Estimates, from a fitted model

Pb0.88Sn0.12S has an ML-estimated band gap that is 0.64 eV.

CdGaInSe4 has an ML-estimated thermal conductivity λ that is 1.47 W/(m K).

H2O3Zr has an ML-estimated band gap that is 4.7 eV.

Cu6As0.02P0.98S5Cl has an ML-estimated band gap that is 2.5 eV.

YBi0.2PdSb0.8 has an ML-estimated band gap that is 0.33 eV.

InSc (Im-3m) has an ML-estimated melting point that is 1870 K.

HfMnS3 has an ML-estimated thermal conductivity λ that is 1.84 W/(m K).

AgHfLaS4 has an ML-estimated band gap that is 1.8 eV.